Within ML-HSE06, an In substitutional on Si in β-SiB$_3$ (remark: further charges may be stable) is found to have a (0/-1) charge transition level above the VBM of 1.34 eV.
The F self-interstitial in NbOF$_3$ (space group P2$_1$/c) was studied in ML-r2SCAN+rVV10 with HSE06 band edges (remark: further charges may be stable), where its (0/-1) charge transition level above the VBM equals 2.71 eV.
An O substitutional on Cl in ordered Rb$_{0.2}$K$_{0.8}$Cl (space group C2/m) was studied in ML-r2SCAN+rVV10 with HSE06 band edges (remark: further charges may be stable), where its (0/-1) charge transition level above the VBM equals 3.46 eV.
A F substitutional on O in Ga$_5$As$_3$O$_3$ (space group Pmm2) was studied in ML-HSE06 (remark: further charges may be stable), where its (0/-1) charge transition level above the VBM equals 1.09 eV.
A Mg substitutional on Y in Y$_2$OS$_2$ (space group P2$_1$/c) was studied in ML-r2SCAN with HSE06 band edges (remark: further charges may be stable), where its (0/-1) charge transition level above the VBM equals 0.43 eV.
Within ML-r2SCAN with HSE06 band edges, a K substitutional on Ca in SrCa$_5$O$_6$ (space group C2/m) (remark: further charges may be stable) is found to have a (0/-1) charge transition level above the VBM of 0.87 eV.
Within ML-HSE06, interstitial N in C2ON2 (space group I4/mmm) (remark: further charges may be stable) is found to have a (0/-1) charge transition level above the VBM of 3.38 eV.
A Zn-on-Li antisite in ordered LiZn$_{1.5}$Cd$_{1.5}$InS$_5$ (space group P1) was studied in ML-HSE06 (remark: further charges may be stable), where its (0/-1) charge transition level above the VBM equals 2.84 eV.